Machine-learning estimates, not calculations

| crystal | case | functional | migration barrier [eV] |
|---|---|---|---|
| rock salt TaC | vacancy-mediated Zn diffusion on the Ta sublattice | estimated r2SCAN meta-GGA | 4.36 |
| zinc blende ZnTe | vacancy-mediated W diffusion on the Zn sublattice, neutral charge state | surrogate HSE06 hybrid DFT | 1.89 |